Rough figures, taken from calculations and perturbed at random

| formula | symmetry | system | functional | remark | result |
|---|---|---|---|---|---|
| α-Al2O3 | R-3c | Cl on O's site next to Mg on Al's site | approximate HSE06 | - | binding energy (positive if they attract) (Cl_O(+1) + Mg_Al(-1) → Cl_O–Mg_Al(0)) 0.73 eV |
| alpha-quartz SiO2 | P3221 | S on O's site next to Zr on Si's site | approximate HSE06 | some electrons of S_O–Zr_Si(-2) may be the host's own | binding energy (positive if they attract) (Fermi level at the conduction band's bottom) 1.73 eV |
| monoclinic hafnium oxide | - | nearest-neighbor F_O–In_Hf pair | approximate HSE06 | - | binding energy (positive if they attract) (F_O(+1) + In_Hf(-1) → F_O–In_Hf(0)) 0.11 eV |
| hexagonal lanthanum oxide | - | nearest-neighbor Ge_La–Vac_La pair | approximate HSE06 | the host may rearrange around Ge_La–v_La(+1); Ge_La–v_La can rearrange into a lower defect; the host may rearrange around v_La(0) | binding energy (positive if they attract) (Ge_La(+1) + v_La(0) → Ge_La–v_La(+1)) 0.18 eV |
| Cu2O (cuprous oxide) | Pn-3m | nearest-neighbor Cl_O–H_i pair | approximate HSE06 | - | transition level below conduction band (0/-1) 0.25 eV |
| GaN (gallium nitride) | - | nearest-neighbor B_Ga–Si_Ga pair | approximate HSE06 | - | binding energy (positive if they attract) (between neutral defects) -0.2 eV |
| ordered Hf0.5Zr0.5O2 | Pc | nearest-neighbor Al_Zr–Ta_Hf pair, an ordered alloy | approximate HSE06 | the host may rearrange around Al_Zr–Ta_Hf(+2); the host may rearrange around Al_Zr(+1) | binding energy (positive if they attract) (Fermi level at the host's own trapped hole's level) 0.39 eV |
| monoclinic zirconia | P21/c | nearest-neighbor Hf_Zr–Sc_Zr pair | approximate HSE06 | - | transition level above valence band (+2/0) 0.56 eV |